Crystal	Symmetry	System	Method	Remark	Result
(30-34)-oriented Mg5Au3 surface	#193	-	an ML model of the study of adsorption in HSE06+D4 (starting from r2SCAN's structures)	-	energy of adsorption of hydrogen from D4-corrected HSE06 -0.3 eV
ZnAlSbTe	#160	Mg_Al	ML-r2SCAN+rVV10 with HSE06 band edges	further charges may be stable	charge-state transition level (0/-) referenced to the VBM 0.0 eV
(H3O)ClO4	#14	-	ML-r2SCAN+rVV10	-	hole mass 13 m₀
Sr2Y6Zn4In9Cu6	P-3m1	-	ML-DFT (r2SCAN)	-	predicted band gap E_g 0.0 eV